Machine-learning estimates, not calculations

[estimated HSE06] wurtzite GaN (P63mc), Be on Ga's site next to Nb on Ga's site: binding energy of the complex (isolated defects minus complex) for Fermi energy at the conduction band edge = 0.17 eV
[estimated HSE06] α-Al2O3 (R-3c), Ag on Al's site next to Si on O's site (remark: shallow levels aren't counted): ε(2−/0) − E_v = 4.23 eV